# ML estimates for known or invented materials

Calculations on the junction between Ca0.5Sr0.5SnO3 and LaSc0.25Al0.75O3, pseudomorphic on SrTiO3(001) with an ML model of a dielectric-dependent hybrid + spin-orbit coupling (remark: this method failed a lab check) yield an electron barrier from the first layer into the second of 1.84 eV.
With an ML model of a dielectric-dependent hybrid + spin-orbit coupling, we obtain for KTa0.25Sb0.75O3/SrTiO3 on GdScO3(001) (remark: this method failed a lab check) an electron barrier from the first layer into the second of 1.20 eV.
With an ML model of a dielectric-dependent hybrid + spin-orbit coupling, we obtain for the junction between SrTi0.25Hf0.75O3 and La0.5Y0.5Al0.75Lu0.25O3, pseudomorphic on SrZrO3(001) (remark: this method failed a lab check) an electron barrier from the first layer into the second of 2.01 eV.
Calculations on the junction between β-AlGa0.75In0.25O3 and β-Ga0.5Al1.5O3, pseudomorphic on β-Ga2O3(001) with an ML model of a dielectric-dependent hybrid + spin-orbit coupling (remark: this method failed a lab check) yield an electron barrier from the first layer into the second of 0.72 eV.
Calculations on β-In0.25Ga1.75O3/β-In0.5Ga1.5O3 on β-Al1.25In0.25Ga0.5O3(010) with an ML model of a dielectric-dependent hybrid + spin-orbit coupling (remark: this method failed a lab check) yield an electron barrier from the first layer into the second of -0.28 eV.
With an ML model of a dielectric-dependent hybrid + spin-orbit coupling, we obtain for CaZrO3/KNbO3 on Ba0.5Ca0.5HfO3(001) (remark: this method failed a lab check) an electron barrier from the first layer into the second of -2.66 eV.
With an ML model of a dielectric-dependent hybrid + spin-orbit coupling, we obtain for the junction between β-Ga0.5Al1.5O3 and β-Ga1.25Al0.75O3, pseudomorphic on β-AlGaO3(−201) (remark: this method failed a lab check) an electron barrier from the first layer into the second of -0.67 eV.
Calculations on LaAlO3/LaAl0.5Sc0.5O3 on KNbO3(001) with an ML model of a dielectric-dependent hybrid + spin-orbit coupling (remark: this method failed a lab check) yield an electron barrier from the first layer into the second of 0.95 eV.
With an ML model of a dielectric-dependent hybrid + spin-orbit coupling, we obtain for the junction between BaGe0.25Ti0.75O3 and BiGaO3, pseudomorphic on LaAl0.5Ga0.5O3(001) (remark: this method failed a lab check) an electron barrier from the first layer into the second of 0.85 eV.
With an ML model of a dielectric-dependent hybrid + spin-orbit coupling, we obtain for the junction between PbTi0.25Zr0.75O3 and Sr0.5Pb0.5Hf0.75Ti0.25O3, pseudomorphic on LaAl0.25In0.75O3(001) (remark: this method failed a lab check) an electron barrier from the first layer into the second of 0.29 eV.
With an ML model of a dielectric-dependent hybrid + spin-orbit coupling, we obtain for the junction between SrTiO3 and YIn0.75Al0.25O3, pseudomorphic on NaSbO3(001) (remark: this method failed a lab check) an electron barrier from the first layer into the second of 1.80 eV.
Calculations on the junction between β-AlGaO3 and β-Ga1.25Al0.75O3, pseudomorphic on β-In2O3(−201) with an ML model of a dielectric-dependent hybrid + spin-orbit coupling (remark: this method failed a lab check) yield an electron barrier from the first layer into the second of -0.22 eV.